A fitted model's guesses for real and hypothetical materials (not simulated directly).

When orthorhombic Ba2Mg (space group No. 53) is calculated with ML-DFT-r2SCAN, the plasma energy is 1.8 eV.
When cubic Fe(110) on a wurtzite-derived Zn2PN3(100) substrate is calculated with ML-r2SCAN+rVV10 (remark: this method failed a lab check), the work per unit area to separate the interface into two free surfaces is 2.1 J/m2.
When the (041) surface of RbBiCdTe3 (space group Cmcm) is calculated with ML-r2SCAN+rVV10, the E_surf is 0.3 J/m2.
We ran ML-r2SCAN+rVV10 with HSE06 band edges on rhombohedral RbErS2(0001) on top of cubic MgSe(100), fit 2 (remark: 4f levels left out) and found that its E_v(RbErS2) - E_v(MgSe) is 2.6 eV.
We ran ML-r2SCAN+rVV10 on a-Zr0.38Hf0.32Al0.21Sr0.09O1.06N0.5 (remark: a learned potential made the glass) and found that its formation energy E_f is -2.9 eV per atom.
When bilayer CrSBr is calculated with ML-r2SCAN+rVV10 (remark: this method failed a lab check), the energy per unit area required to separate the layers is 0.24 J/m2.
We ran ML-DFT-r2SCAN on amorphous ZrO2 covered by Al3Cd (remark: a learned potential made the glass) and found that its unrelaxed work of adhesion is 1.9 J/m2.
We ran ML-DFT-r2SCAN on monoclinic Sc8Rh5C12 (space group No. 12) and found that its bulk modulus K is 171 GPa.
We ran ML-r2SCAN+rVV10 on a-Si26Sb31Se43 (at.%) (remark: a learned potential made the glass) and found that its dens. is 4.3 g/cm^3.
We ran ML-HSE06 + spin-orbit coupling on In0.25Al0.25Ga0.5As/InAlSb (31.25% In) grown on GaAs(001) (remark: this method failed a lab check) and found that its E_v(In0.25Al0.25Ga0.5As) - E_v(In0.3125Al0.6875Sb) is -1.0 eV.
When tetragonal CaZrGa (space group No. 139) is calculated with ML-DFT-r2SCAN, the ΔH_f is -0.4 eV per atom.
We ran ML-DD-RSH-CAM on the Sn_Bi defect in orthorhombic Ba2MgBiSb (space group No. 36) (remark: further charges may be stable) and found that its acceptor ionization energy (0/-) is 0.4 eV.